Compound; Method; Remark; Density ρ [g/cm³]
glassy Ba15.4Si12.3Zr10.8O61.5; ML-r2SCAN+rVV10; a learned potential made the glass; 4.56
amorphous Sb55Si21Zn18Ga6 oxide; ML-r2SCAN+rVV10; a learned potential made the glass; 5.06
amorphous Fe51Si27Ta22; ML-r2SCAN; a learned potential made the glass; 9.62
glassy AsSbS (atomic ratio As:Sb:S = 13:68:19); ML-r2SCAN+rVV10; a learned potential made the glass; 5.53
glassy Bi23.2Y16.8O60; ML-r2SCAN+rVV10; a learned potential made the glass; 7.16
glassy GeSbSeS (atomic ratio Ge:Sb:Se:S = 46:36:13:5); ML-r2SCAN+rVV10; a learned potential made the glass; 5.41
glassy Hf29.8Al6.1O54.4N9.6; ML-r2SCAN+rVV10; a learned potential made the glass; 8.90
glassy GeTeSe (atomic ratio Ge:Te:Se = 42:36:22); ML-r2SCAN+rVV10; a learned potential made the glass; 5.11
glassy SnTeS (atomic ratio Sn:Te:S = 28:53:19); ML-r2SCAN+rVV10; a learned potential made the glass; 5.45
glassy Si19.2La17O63.8; ML-r2SCAN+rVV10; a learned potential made the glass; 4.53
glassy La27.2Zr9.3Si5.9O29.9N27.6; ML-r2SCAN+rVV10; a learned potential made the glass; 5.78
glassy GeTeSe (atomic ratio Ge:Te:Se = 19:52:29); ML-r2SCAN+rVV10; a learned potential made the glass; 5.03
non-crystalline CoFeB (atomic ratio Co:Fe:B = 54:32:14); ML-r2SCAN; a learned potential made the glass; 8.10
glassy Al25.3Sr18.3O56.3; ML-r2SCAN+rVV10; a learned potential made the glass; 3.66
glassy LaGeTeSe (atomic ratio La:Ge:Te:Se = 8:31:10:51); ML-r2SCAN+rVV10; a learned potential made the glass; 4.79
glassy Si16.2Al15.8Ga4.8O63.2; ML-r2SCAN+rVV10; a learned potential made the glass; 2.87
glassy Mg26.6Si8.7Al8.3O56.4; ML-r2SCAN+rVV10; a learned potential made the glass; 2.94
amorphous Cr93Mg7 oxynitride with 37% N; ML-r2SCAN+rVV10; a learned potential made the glass; 4.45
glassy Si23.1B6.9Zr4.5O65.5; ML-r2SCAN+rVV10; a learned potential made the glass; 2.50
glassy Al21.2Nb9.5Hf4.6O64.7; ML-r2SCAN+rVV10; a learned potential made the glass; 4.69
amorphous Zn45Ge34Al21 oxide; ML-r2SCAN+rVV10; a learned potential made the glass; 4.60
glassy Hf29.4Al7.8O47.1N15.7; ML-r2SCAN+rVV10; a learned potential made the glass; 8.80
glassy Al15.6Si13.1Ti5.4La2.2O63.7; ML-r2SCAN+rVV10; a learned potential made the glass; 3.11
glassy Al20.3La8.2Hf7.8Sr2.7O61; ML-r2SCAN+rVV10; a learned potential made the glass; 5.40